Task: estimate the ML-DFT-r2SCAN result for the (001) SnIF surface (Pnma).
Answer: ionization potential 6.23 eV

Task: estimate the ML-DFT-r2SCAN result for the (010) Na2Ti2O5 surface (Ccc2).
Answer: ionization potential 5.43 eV

Q: What does ML-DFT-r2SCAN give for the (101) Cs2NaAlAs2 surface (Ibam)?
A: The ionization potential is 2.79 eV.

Q: What does ML-DFT-r2SCAN give for the (01-13) BiInV2O8 surface (P-3m1)?
A: The ionization potential is 7.42 eV.

Task: estimate the ML-r2SCAN+U result for the (01-12) Sr3Mn3V4O16 surface (R32).
Answer: ionization potential 5.30 eV

Q: What does ML-r2SCAN+rVV10 give for the (109) RbFeO surface (I4/mmm)?
A: The ionization potential is 1.98 eV.

Q: What does ML-r2SCAN+rVV10 give for the (10-14) KYTe2 surface (R-3m)?
A: The ionization potential is 4.81 eV.

Q: What does ML-r2SCAN+rVV10 give for the (010) Na3NbS2Se2 surface (Pnma)?
A: The ionization potential is 5.18 eV.

Q: What does ML-DFT-r2SCAN give for the (20-23) InHf3N5 surface (P63/mmc)?
A: The ionization potential is 4.63 eV.

Q: What does ML-r2SCAN+rVV10 give for the (011) surface of KSnS3 (P-1)?
A: The ionization potential is 5.23 eV.

Q: What does ML-r2SCAN+rVV10 give for the (10-10) Al2Se3 surface (P61)?
A: The ionization potential is 6.06 eV.

Q: What does ML-DFT-r2SCAN give for the (010) AlBi3O6 surface (Cmc21)?
A: The ionization potential is 5.97 eV.

Q: What does ML-DFT-r2SCAN give for the (211) ordered Zn0.8Mg0.2Te0.8Se0.2 surface (I-4)?
A: The ionization potential is 5.61 eV.

Q: What does ML-DFT-r2SCAN give for the (100) Y2Sc6NiPb3O16 surface (P1)?
A: The ionization potential is 5.00 eV.

Task: estimate the ML-r2SCAN+U result for the (001) MnZnF4 surface (P-1).
Answer: ionization potential 6.63 eV

Q: What does ML-r2SCAN+rVV10 give for the (10-3) surface of C6H8N2S4 (Cm)?
A: The ionization potential is 5.41 eV.

Task: estimate the ML-r2SCAN+rVV10 result for the (010) KYZnTe3 surface (Cmcm).
Answer: ionization potential 3.44 eV

Task: estimate the ML-DFT-r2SCAN result for the (10-11) PbRu2O6 surface (P-31m).
Answer: ionization potential 5.71 eV

Task: estimate the ML-DFT-r2SCAN result for the (0001) Ba3Sn2Te6 surface (R-3c).
Answer: ionization potential 4.56 eV

Q: What does ML-DFT-r2SCAN give for the (001) LaAlS3 surface (Pnma)?
A: The ionization potential is 6.44 eV.

Task: estimate the ML-DFT-r2SCAN result for the (110) Mg(BF4)F surface (C2/c).
Answer: ionization potential 10.00 eV

Task: estimate the ML-r2SCAN+rVV10 result for the (105) SrZn2As2 surface (I4/mmm).
Answer: ionization potential 3.65 eV

Task: estimate the ML-DFT-PBEsol result for the (11-20) Zn3Ge5Os4O6N10 surface (R3m).
Answer: ionization potential 5.27 eV

Task: estimate the ML-r2SCAN+rVV10 result for the (001) As2O3 surface (P21).
Answer: ionization potential 6.13 eV